Machine-learned estimates follow: all values approximate what the named method would give, and none is a calculation or measurement. Some random noise has been added.

For a single N interstitial at the Si (111) face beneath a layer of V₃B₂ (relaxed from COD 1510850) (remark: an idealized interface), the surrogate DFT (r2SCAN) bulk-to-interface transfer energy (dopant energy at the best interface site minus that in the semiconductor) is -1.8 eV.
According to surrogate DFT (r2SCAN), the segregation energy (final minus initial energy as the dopant leaves the semiconductor interior for the best interface site) for the S_Si substitutional defect placed at the a-Ca₀.₈Ge₀.₂O₁.₂-on-SiGe (001) interface (remark: an idealized interface; a learned potential made the glass) equals -1.43 eV.
Within surrogate DFT (r2SCAN), the dopant segregation energy for an interstitial B atom at the interface of Si (001) with an overlayer of HfB₂ (remark: an idealized interface) comes to -4.0 eV.
The surrogate DFT (r2SCAN) number for the segregation energy (final minus initial energy as the dopant leaves the semiconductor interior for the best interface site) of N at a site normally held by Si placed at the a-Zr₀.₆Tm₀.₄O₁.₅₄N₀.₁₇-on-Si (001) interface (remark: an idealized interface; a learned potential made the glass) is -2.84 eV.
This section concerns an extra Fe atom between lattice sites at the buried interface of RhO₂-covered Ge (111) (remark: an idealized interface), whose bulk-to-interface segregation energy in surrogate DFT (r2SCAN) is -1.79 eV.
[surrogate DFT (r2SCAN)] The segregation energy (dopant energy at the best interface site minus that inside the semiconductor) for an extra B atom between lattice sites at the junction of Yb and Si (110) (remark: an idealized interface) is -3.29 eV.
Density functional theory with surrogate DFT (r2SCAN) puts the bulk-to-interface transfer energy (dopant energy at the best interface site minus that in the semiconductor) for substitutional Mg in the interfacial region of K (bcc)/Si (111) (remark: an idealized interface) at -2.0 eV.
The surrogate DFT (r2SCAN) solute segregation energy (energy with the dopant at its preferred interface site less that with it in the semiconductor) for an extra B atom between lattice sites at the Mo₃Ge/SiGe (110) interface (remark: an idealized interface) is -3.91 eV.
What does surrogate DFT (r2SCAN) give for the segregation energy (energy change on moving the dopant from inside the semiconductor to its most stable interface site) of Li at an interstitial site at the plane of contact between Re (hcp) and Si (111) (remark: an idealized interface)? 0.1 eV.
Surrogate DFT (r2SCAN) | Zn at a site normally held by Si at the plane of contact between ZrMo₂ and SiGe (110) (remark: an idealized interface) | minimum segregation energy (interface minus semiconductor interior, at the most favourable site) | -1.39 eV
